{"formula": "amorphous germanium-selenium-sulfur (17 at.% Ge, 3 at.% Se and 80 at.% S)", "xc": "ML-r2SCAN+rVV10", "remark": "a learned potential made the glass", "mass density [g/cc]": 2.42}
{"formula": "amorphous Bi62Pb28Ni10 oxide", "xc": "ML-r2SCAN+rVV10", "remark": "a learned potential made the glass", "mass density [g/cc]": 8.16}
{"formula": "amorphous Zn-Al-O (cation ratio Zn:Al = 63:37)", "xc": "ML-r2SCAN+rVV10", "remark": "a learned potential made the glass", "mass density [g/cc]": 4.46}
{"formula": "amorphous Si32Ti32Ca27Al9 oxide", "xc": "ML-r2SCAN+rVV10", "remark": "a learned potential made the glass", "mass density [g/cc]": 3.06}